Task: estimate the ML-r2SCAN+rVV10 result for amorphous Ta55Sr45 oxynitride with 12% N (remark: a learned potential made the glass).
Answer: mass per unit volume 6.59 g/cm³